Machine-learning estimates, not calculations

| formula | space group | case | theory | remark | result |
|---|---|---|---|---|---|
| rock-salt tantalum carbide | Fm-3m, #225 | vacancy-mediated Au diffusion on the Ta sublattice | ML-r2SCAN | - | migration barrier 4.38 eV |
| alpha-gallium nitride | - | complex of an As dopant on a N site and a Mo dopant on a Ga site | ML-HSE06 | shallow levels aren't counted | transition level above valence band (+3/+2) 0.76 eV |
| wurtzite ZnO | P63mc | Ba on Zn's site next to Cu on Zn's site | surrogate HSE06 | - | binding energy (positive if they attract) (Ba_Zn(0) + Cu_Zn(0) → Ba_Zn–Cu_Zn(0)) 0.16 eV |
| m-zirconium dioxide | - | complex of a La dopant on a Zr site and the C interstitial | surrogate HSE06 | - | binding energy (positive if they attract) (La_Zr(-1) + C_i(+1) → La_Zr–C_i(0)) 0.59 eV |
| β-Ga2O3 | C2/m | N on O's site next to interstitial N | estimated HSE06 | shallow levels aren't counted | transition level above valence band (+3/+2) 0.98 eV |
| beta-silicon nitride | P6_3/m, #176 | complex of an Al dopant on a Si site and a La dopant on a Si site | ML-HSE06 | - | binding energy (positive if they attract) (Al_Si(-1) + La_Si(-1) → Al_Si–La_Si(-2)) -0.66 eV |
| monoclinic hafnia | P2_1/c, #14 | complex of the Li interstitial and the N interstitial | ML-predicted HSE06 | - | binding energy (positive if they attract) (Li_i(+1) + N_i(-3) → Li_i–N_i(-2)) 1.29 eV |
| c-silicon | - | complex of a Si vacancy and the Na interstitial | surrogate HSE06 | shallow levels aren't counted | transition level above valence band (-1/-2) 1 eV |
| zinc-blende InP | F-43m | Ta on In's site next to interstitial F | ML-HSE06 | - | binding energy (positive if they attract) (Ta_In(+2) + F_i(-1) → Ta_In–F_i(+1)) 0.84 eV |
| 4H-silicon carbide | P6_3mc, #186 | vacancy-mediated Cd diffusion on the Si sublattice, 1- charge state | surrogate HSE06 | - | migration barrier 4 eV |
| ordered Hf0.5Zr0.5O2 | Pc, #7 | complex of a Li dopant on a Hf site and the Zr vacancy, atomically ordered alloy | surrogate HSE06 | - | binding energy (positive if they attract) (Li_Hf(-3) + v_Zr(-1) → Li_Hf–v_Zr(-4)) 0.43 eV |
| θ-Al2O3 | C2/m | As on Al's site next to Ga on Al's site | estimated HSE06 | - | binding energy (positive if they attract) (As_Al(0) + Ga_Al(0) → As_Al–Ga_Al(0)) -0.04 eV |
| alpha-quartz silica | P3_221, #154 | complex of a Be dopant on a Si site and a C dopant on an O site | surrogate HSE06 | shallow levels aren't counted | transition level below conduction band (0/-1) 2.93 eV |
| hexagonal lanthana | P-3m1, #164 | complex of a Li dopant on a La site and a Re dopant on a La site | estimated HSE06 | - | binding energy (positive if they attract) (Li_La(-2) + Re_La(+1) → Li_La–Re_La(-1)) 0.53 eV |
| rutile titanium dioxide | - | complex of a N dopant on an O site and a Na dopant on a Ti site | ML-HSE06 | shallow levels aren't counted | transition level above valence band (+2/+1) 1.69 eV |
| 2H-WSe2 | P63/mmc | Cu on W's site next to Nb on W's site | surrogate HSE06 | shallow levels aren't counted | transition level above valence band (-1/-2) 0.78 eV |
| C | Fd-3m | Si on C's site next to interstitial Cu | ML-estimated HSE06 | - | binding energy (positive if they attract) (Si_C(0) + Cu_i(+1) → Si_C–Cu_i(+1)) 0.09 eV |
| zinc-blende SiGe | F-43m | Au on Ge's site next to interstitial F, an ordered alloy | ML-estimated HSE06 | shallow levels aren't counted | transition level above valence band (-1/-2) 0.79 eV |